Machine-learning estimates for real and hypothetical materials (not simulated directly):

ML-r²SCAN+rVV10 with HSE06 band edges run on C (110) (Fd-3m)/BaSrTi2O6 (110) (I4mm) [perovskite (100)] heterostructure finished: E_v(C) - E_v(BaSrTi2O6) = 1.3 eV
ML-r²SCAN+rVV10 with HSE06 band edges run on F-43m ZnTe(110) on P212121 As2O5(110) finished: E_v(ZnTe) - E_v(As2O5) = 2.9 eV
ML-r²SCAN+rVV10 with HSE06 band edges run on RbYS2 (10-14) (R-3m)/BaTiO3 (210) (P4mm) heterostructure finished: E_v(RbYS2) - E_v(BaTiO3) = 0.9 eV
ML-r²SCAN+rVV10 with HSE06 band edges run on Cmce BaB2Se6(001) on Pbam Bi2Al4O9(010) finished: E_v(BaB2Se6) - E_v(Bi2Al4O9) = 0.8 eV
ML-r²SCAN+rVV10 with HSE06 band edges run on K2PtS2 (001) (Immm)/SiO2 (10-11) (P3221) heterostructure, coincidence cell 2 finished: E_v(K2PtS2) - E_v(SiO2) = 6.0 eV
ML-r²SCAN+rVV10 with HSE06 band edges run on TlAgTe (100) (Pnma)/GaAs (111)B (F-43m) heterostructure finished: E_v(TlAgTe) - E_v(GaAs) = -0.4 eV
ML-r²SCAN+rVV10 with HSE06 band edges run on YSF (0001) (P63/mmc)/LiZnN (110) (F-43m) heterostructure finished: E_v(YSF) - E_v(LiZnN) = -1.5 eV
ML-r²SCAN+rVV10 with HSE06 band edges run on SrMg2As2 (0001) (P-3m1)/Zn2SnO4 (100) (Imma) [spinel (110)] heterostructure, coincidence cell 2 finished: E_v(SrMg2As2) - E_v(Zn2SnO4) = 2.2 eV
ML-r²SCAN+rVV10 with HSE06 band edges run on AlInP2 (100) (P-4m2) [zincblende (110)]/FeSi (110) (P213) heterostructure finished: E_v(AlInP2) - E_v(FeSi) = -0.6 eV
ML-r²SCAN+rVV10 with HSE06 band edges run on CaZrO3 (100) (Pnma)/CaGeN2 (001) (I-42d) heterostructure finished: E_v(CaZrO3) - E_v(CaGeN2) = -2.0 eV
ML-r²SCAN+rVV10 with HSE06 band edges run on PtS (101) (P42/mmc)/Si (100) (Fd-3m) heterostructure finished: E_v(PtS) - E_v(Si) = -0.3 eV
ML-r²SCAN+rVV10 with HSE06 band edges run on PbS (110) (Fm-3m)/AlSb (110) (F-43m) heterostructure finished: E_v(PbS) - E_v(AlSb) = -0.5 eV
ML-r²SCAN+rVV10 with HSE06 band edges run on SnSe (100) (Pnma)/MgAl2O4 (100) (Fd-3m) heterostructure finished: E_v(SnSe) - E_v(MgAl2O4) = 4.0 eV
ML-r²SCAN+rVV10 with HSE06 band edges run on ZnSiAs2 (110) (I-42d)/CsN3 (101) (I4/mcm) heterostructure finished: E_v(ZnSiAs2) - E_v(CsN3) = 2.4 eV
ML-r²SCAN+rVV10 with HSE06 band edges run on LiBr (100) (Fm-3m)/HfSiO4 (100) (I41/amd) heterostructure finished: E_v(LiBr) - E_v(HfSiO4) = 1.8 eV
ML-r²SCAN+rVV10 with HSE06 band edges run on AlPO4 (0001) (P3121)/CaZrO3 (001) (Pnma) heterostructure finished: E_v(AlPO4) - E_v(CaZrO3) = -1.5 eV